# Properties predicted by machine learning for materials that may not exist (not first-principles results)

1. Hf$_{6}$ON [Pmn2$_{1}$, no. 31]: ML-r²SCAN resistivity times mean free path along best axis 20.1 ×10⁻¹⁶ Ω m²
2. Ba$_{6}$MgZn$_{16}$In$_{8}$Ga [Pm, no. 6]: ML-r²SCAN resistivity times mean free path along best axis 18.6 ×10⁻¹⁶ Ω m²